{"formula": "At3 O6 V1", "sg": "R3̄, #148", "case": "(101̄1) surface plane, from the bulk band edges", "xc": "ML-HSE06 hybrid DFT", "ionization potential [eV]": 5.9}
{"formula": "Si₀.₇₅Sr₀.₂₅O₁.₇₅ glass", "xc": "ML-r2SCAN+rVV10", "remark": "a learned potential made the glass", "energy of formation from the elements [eV/atom]": -3.1}
{"formula": "In0.0625Al0.9375As0.25Sb0.75/In0.25Ga0.75As0.375Sb0.625 on GaSb(001)", "xc": "ML-HSE06 + spin-orbit coupling", "remark": "this method failed a lab check", "conduction-band offset (In₀.₂₅Ga₀.₇₅As₀.₃₇₅Sb₀.₆₂₅ minus In₀.₀₆₂₅Al₀.₉₃₇₅As₀.₂₅Sb₀.₇₅) [eV]": -0.8}
{"formula": "Ce4Ni6Al23", "sg": "C2/m", "xc": "ML-r2SCAN meta-GGA", "formation energy per atom [eV/atom]": -0.5}
{"formula": "AlGaN₂(0001̄)/VPd₃ interface", "xc": "ML-r2SCAN with HSE06 band edges", "remark": "this method failed a lab check", "φBn [eV]": 2.4}
{"formula": "C₄H₁₂AgNS₅", "sg": "Cc, #9", "case": "Ag vacancy (Vac_Ag) diffusion, ion charge: 1, path: the easiest", "xc": "ML-r2SCAN+rVV10 on a learned potential's paths", "diffusion energy barrier [eV]": 0.5}
{"formula": "KMoO3", "sg": "Pm-3m", "case": "(110) surface", "xc": "ML-r2SCAN meta-GGA", "surface energy per unit area [J/m^2]": 1.2}
{"formula": "Cr1 Ni1 Zn6", "sg": "P2/m, #10", "xc": "ML-r2SCAN meta-GGA", "estimated electronic band gap [eV]": 0.0}
{"formula": "Co7 W9", "sg": "Pm3̄m, #221", "xc": "ML-r2SCAN, quasi-harmonic to first order", "average linear CTE at room temperature (r2SCAN) [×10⁻⁶ K⁻¹]": 6}
{"formula": "Ag1 As1 O5 Sn1", "sg": "C2/c, #15", "case": "Pr replacing Sn (PrSn)", "xc": "ML-HSE06 hybrid DFT", "remark": "further charges may be stable; 4f levels left out", "acceptor level (0/−1) above Ev [eV]": 0.6}
{"formula": "Ag8 La3 Sn3", "sg": "C2/m, #12", "xc": "ML-r2SCAN meta-GGA", "B0 [GPa]": 74}
{"formula": "AlₓGa₁₋ₓAs (x = 0.5625)/InₓAl₁₋ₓP (x = 0.5) heterojunction, strained to GaAs (001)", "xc": "ML-HSE06 + spin-orbit coupling", "remark": "this method failed a lab check", "valence-band offset (Al₀.₅₆₂₅Ga₀.₄₃₇₅As minus In₀.₅Al₀.₅P) [eV]": 0.5}
{"formula": "Ba2 O7 V2", "sg": "P1̄, #2", "case": "(010) surface plane", "xc": "ML-r2SCAN meta-GGA", "r2SCAN-calculated adsorption energy E_ads for H₂O [eV]": -0.8}
{"formula": "Li3HfIN10", "sg": "P4/nmm", "xc": "ML-r2SCAN and r2SCAN+rVV10", "static εr": 11}
{"formula": "Ba2 Gd2 O5", "sg": "C2/m, #12", "case": "(100) surface plane", "xc": "ML-r2SCAN meta-GGA", "ionization potential [eV]": 3.3}
{"formula": "amorphous In51Sn49 oxide", "xc": "ML-r2SCAN+rVV10", "remark": "a learned potential made the glass", "mass density (ρ) [g/cm³]": 6.7}
{"formula": "P3̄m1 ZrTe₂(0001)/Pm3̄m KZnF₃(110) stack", "xc": "ML-r2SCAN+rVV10", "remark": "this method failed a lab check", "W_sep [J/m^2]": 0.2}
{"formula": "Pt(111)/PbF₂(110)", "xc": "ML-r2SCAN+rVV10", "remark": "this method failed a lab check", "W_sep [J/m^2]": 0.7}
{"formula": "Rb3B2Mo2H3O12", "sg": "P21/c", "xc": "ML-r2SCAN meta-GGA", "effective mass of electrons [mₑ]": 15}
{"formula": "ZnBeS2", "sg": "I-42d", "case": "at 300 K", "xc": "ML-r2SCAN meta-GGA", "kL (no isotope scattering) [W m-1 K-1]": 22}
{"formula": "As2 Be2 Ge5 Hg1 Se2", "sg": "P4̄m2, #115", "xc": "ML-r2SCAN meta-GGA", "G-modulus [GPa]": 40}
{"formula": "monolayer α-In2Se3 (octahedral In down) on Al(110)", "xc": "ML-r2SCAN+rVV10", "unrelaxed work of separation W_sep [J/m^2]": 1.7}
{"formula": "BaCaLa2O2F6", "sg": "R3m", "case": "(11-26) surface", "xc": "an ML model of the study of adsorption in HSE06+D4 (starting from r2SCAN's structures)", "ΔE_ads of H (HSE06-D4) [eV]": 0.7}
{"formula": "K1 Lu1 S3 Zn1", "sg": "P2₁/c, #14", "case": "(100) surface plane", "xc": "ML-r2SCAN meta-GGA", "ionization potential [eV]": 4.4}